Estimated by a model fitted to DFT

[surrogate r2SCAN+rVV10] hexagonal VP (10-10) on C-type Lu2Si2O7 (110) (remark: this method failed a lab check: work of separation): work of separation = 0.55 J m⁻²
[surrogate r2SCAN+rVV10] Fe2P-type Pd2Si (0001) on rhombohedral CsICl2 (01-12) (remark: this method failed a lab check: work of separation): work of separation = 0.54 J m⁻²
[surrogate r2SCAN+rVV10] bcc Cr (110) on tetragonal HgCdTe2 (100) [zincblende (110)] (remark: this method failed a lab check: work of separation): work of separation = 1.95 J m⁻²
[surrogate r2SCAN+rVV10] Immm K2PtS2(001) on F-43m BN(100): work of separation = 0.89 J m⁻²
[surrogate r2SCAN+rVV10] cubic Nb3Sn (110) on pyrochlore Bi2Ir2O7 (110): work of separation = 5.08 J m⁻²
[surrogate r2SCAN+rVV10] cubic AgCl (100) on tetragonal SnO2 (100): work of separation = 0.58 J m⁻²
[surrogate r2SCAN+rVV10] Imma Zn2SnO4(001) [spinel (100)] on Fd-3m MgRh2O4(100): work of separation = 2.21 J m⁻²
[surrogate r2SCAN+rVV10] tetragonal Pt2Si (112) on hexagonal InGaO3 (0001) (remark: this method failed a lab check: work of separation): work of separation = 1.29 J m⁻²
[surrogate r2SCAN+rVV10] Pm-3m YB6(111) on Im-3m Na(111): work of separation = 0.92 J m⁻²
[surrogate r2SCAN+rVV10] R-3m Sb(01-15) on I4/m Ti5Te4(110): work of separation = 0.47 J m⁻²
[surrogate r2SCAN+rVV10] body-centered cubic Mo (100) on full-Heusler Co2FeAl (100): work of separation = 4.62 J m⁻²
[surrogate r2SCAN+rVV10] cubic LaPd3 (110) on MgCu2-type HfMo2 (110): work of separation = 4.18 J m⁻²